Estimates from a network trained on simulations for known or invented materials (not simulated directly).

ML-r2SCAN meta-GGA predicts that crystalline Ta3AlN4 on amorphous ZrO2 (remark: a learned potential made the glass) has a unrelaxed work of separation of 2.3 J/m². an ML model of a dielectric-dependent hybrid+SOC predicts that the junction between PbHfO3 and Pb0.5Ba0.5TiO3 grown on NdGaO3(001) (remark: this method failed a lab check) has an electron barrier from the first layer into the second of -0.6 eV. ML-r2SCAN+rVV10 with HSE06 band edges predicts that I-42m Zr3GeO8(101) on Fd-3m Gd2Ti2O7(100) (remark: 4f levels left out) has a valence offset (film less substrate) of 0.3 eV. ML-r2SCAN meta-GGA predicts that the (010) surface plane of La4Ge2Pt3Au [Cmcm] has a work function of 3.0 eV. ML-r2SCAN with HSE06 band edges predicts that the Ta5B6/β-Ga2O3(001) interface (remark: this method failed a lab check) has an electron barrier of 0.3 eV. ML-r2SCAN meta-GGA gives a SnTa/Al2O3 stack, with 7 interfacial O atoms per nm² (remark: a learned potential made the glass; this method failed a lab check) an effective work function of 4.8 eV. ML-r2SCAN meta-GGA predicts that GeS2 [Pnma] has a mean electron effective mass of 0.5 m_e. ML-DD-r2SCANH with spin-orbit coupling predicts that Ag2HgSiSe4 [I-4] has an estimated band gap of 1.3 eV. ML-r2SCAN meta-GGA predicts that the (131) surface plane of intermetallic LaPdAl2 [Cmcm] has a work function of 3.6 eV. ML-HSE06+SOC predicts that the junction between In0.1875Al0.125Ga0.6875As and AlAs grown on Al0.875Ga0.125As0.4375Sb0.5625(001) (remark: this method failed a lab check) has a hole barrier from the first layer into the second of 0.4 eV. ML-r2SCAN meta-GGA predicts that Ag8Po9B4Te3 [P4/mmm] has a formation energy of 0.1 eV/atom. ML-r2SCAN+rVV10 predicts that the 1L ZrS3/Ni(111) interface has a unrelaxed work of separation of 2.5 J/m².